Surrogate-model predictions

At the surrogate HSE06 level, the K_i defect as a nearest neighbour of interstitial Mn in zinc-blende ZnSe (space group F-43m) (remark: shallow levels aren't counted) shows a thermodynamic charge transition level (+3/+2) from the valence band of 0.25 eV.
According to ML-predicted HSE06, Mo on Hf's site next to a vacancy of Hf in monoclinic HfO2 (remark: shallow levels aren't counted) has a position of the +2/+1 level above the VBM of 1.09 eV.
At the estimated DFT-HSE06 level, a pair made of vanadium at an interstitial site and a substitutional bromine impurity at the carbon site in 4H-carborundum (remark: shallow levels aren't counted) shows a (+1/0) level relative to the valence band maximum of 2.33 eV.
According to ML-predicted HSE06, the Ti_Hf-Fe_i complex in HfZrO4 (space group Pc) (an ordered alloy) (remark: shallow levels aren't counted) has a +3/+2 level, VBM-referenced of 1.82 eV.
At the surrogate HSE06 level, Zn substituting for La paired with a vacant La site at nearest-neighbour distance in rhombohedral perovskite LaAlO3 (remark: shallow levels aren't counted) shows a E(-3/-4) − E_VBM of 1.2 eV.
According to surrogate HSE06, S substituting for C with the Cl-on-C substitution as its nearest neighbour in C (space group Fd-3m) (remark: shallow levels aren't counted) has a transition level above valence band (+3/+2) of 0.94 eV.
According to ML-predicted HSE06, the Si-on-Al substitution directly beside the Fe_Al substitutional defect in α-Al2O3 (remark: shallow levels aren't counted) has a position of the 0/-1 level above the VBM of 6.98 eV.
At the surrogate HSE06 level, a vacancy on the Cu site beside Br in place of one O atom in cuprite Cu2O (remark: shallow levels aren't counted) shows a 0/-1 level relative to the VBM of 1.88 eV.
At the ML-predicted HSE06 level, a nearest-neighbor pair of substitutional lithium on the indium sublattice and an Al_In substitution in bixbyite In2O3 (remark: shallow levels aren't counted) shows an energy of the -1/-2 transition above the valence band top of 1.48 eV.
According to ML-HSE06, Ta on Al's site next to interstitial N in wurtzite AlN (space group P63mc) (remark: shallow levels aren't counted) has a location of ε(+3/+2) above the valence band edge of 0.15 eV.
At the ML-predicted HSE06 level, one Li atom in an interstitial position immediately neighbouring an interstitial Li atom in orthorhombic Si2N2O (remark: shallow levels aren't counted) shows a ε(+2/0) − E_V of 3.8 eV.
At the ML-estimated HSE06 level, the Ga monovacancy next to an interstitial Na atom in ZB GaAs (remark: shallow levels aren't counted) shows a -1/-2 level relative to the VBM of 0.15 eV.
At the ML-predicted HSE06 level, a vacancy of Mg next to interstitial Cl in rock-salt MgO (remark: shallow levels aren't counted) shows a transition level above valence band (0/-1) of 1.18 eV.
According to ML-predicted HSE06, Li on the Ti site beside substitutional Be on the Ti sublattice in anatase TiO2 (remark: shallow levels aren't counted) has a (-1/-2) level measured from the valence band maximum of 1.49 eV.
At the ML-HSE06 level, the 1NN complex of one W atom in place of a host Ti atom with one W atom in place of a host Sr atom in tetragonal SrTiO3 (remark: shallow levels aren't counted) shows a transition level above valence band (+4/+3) of 2.83 eV.
At the surrogate HSE06 level, F on P's site next to Fe on In's site in zinc-blende InP (remark: shallow levels aren't counted) shows a +1/-1 ionization level above the VBM of 1.3 eV.
At the ML-HSE06 level, the first-neighbour pair formed by the V_Si defect and Sn occupying one Si site in β-Si3N4 (space group P63/m) (remark: shallow levels aren't counted) shows a ε(0/-1) referenced to the valence band edge of 1.31 eV.
At the ML-predicted HSE06 level, the Ni_Ce-Si_O pair in cubic CeO2 (remark: shallow levels aren't counted) shows a -3/-4 charge-state transition energy above the VBM of 3.25 eV.
At the ML-estimated HSE06 level, the Be-on-Zn substitution immediately neighbouring substitutional Lu on the Zn site in InGaZnO4 (space group P2/m) (an ordered alloy) (remark: shallow levels aren't counted) shows an energy of the +2/+1 transition above the valence band top of 0.02 eV.
According to ML-HSE06, a single Mo atom replacing Ga as a nearest neighbour of a single In atom replacing Ga in wurtzite GaN (remark: shallow levels aren't counted) has a ε(+2/+1) referenced to the valence band edge of 1.54 eV.
According to estimated HSE06, a complex of a chlorine atom occupying a sulfur site and phosphorus in place of one sulfur atom in zinc-blende ZnS (remark: shallow levels aren't counted) has a ε(+2/+1) above the valence band maximum of 0.22 eV.
At the estimated HSE06 level, Hf substituting for Zr next to In occupying one Zr site in monoclinic ZrO2 (remark: shallow levels aren't counted) shows a (+1/0) level measured from the valence band maximum of 0.41 eV.
According to ML-HSE06, the nearest-neighbour configuration of F substituting for O and a single Li interstitial in hexagonal La2O3 (remark: shallow levels aren't counted) has a thermodynamic charge transition level (+2/0) from the valence band of 4.75 eV.
At the ML-HSE06 level, Cl substituting for Ge immediately neighbouring interstitial Li in germanium (remark: shallow levels aren't counted) shows a (+1/0) level measured from the valence band maximum of 0.39 eV.
According to ML-HSE06, substitutional Sn on the Si site as a nearest neighbour of Te occupying one O site in low quartz (SiO2) (remark: shallow levels aren't counted) has a E(+1/0) − E_VBM of 2.17 eV.
At the ML-predicted HSE06 level, substitutional Ga on the Mo sublattice paired with substitutional W on the Mo sublattice in bulk 2H-MoS2 (remark: shallow levels aren't counted) shows a thermodynamic -2/-3 level above the valence band of 1.14 eV.
According to ML-predicted HSE06, interstitial Mn next to interstitial N in diamond cubic Si (space group Fd-3m) (remark: shallow levels aren't counted) has a position of the +1/0 level above the VBM of 0.6 eV.
At the ML-predicted HSE06 level, iron at a boron site next to a nitrogen vacancy in bulk hexagonal BN (remark: shallow levels aren't counted) shows an energy of the -1/-2 transition above the valence band top of 5.34 eV.
At the ML-HSE06 level, a single Ba atom replacing Ga with one Si atom in place of a host Ga atom as its nearest neighbour in β-Ga2O3 (remark: shallow levels aren't counted) shows a +2/+1 thermodynamic level (from VBM) of 0.68 eV.
At the ML-predicted HSE06 level, B at a Be site paired with a Cl atom at an interstitial site in wurtzite BeO (space group P63mc) (remark: shallow levels aren't counted) shows a transition level above valence band (-2/-4) of 8.63 eV.
According to ML-HSE06, the Cd_Ge substitutional defect and the W_Ge substitutional defect side by side in quartz-type GeO2 (remark: shallow levels aren't counted) has a 0/-1 ionization level above the VBM of 4.25 eV.
At the ML-estimated HSE06 level, the Lu_Ca-Zn_Ca pair in fluorite CaF2 (remark: shallow levels aren't counted) shows a +2/+1 level relative to the VBM of 0.86 eV.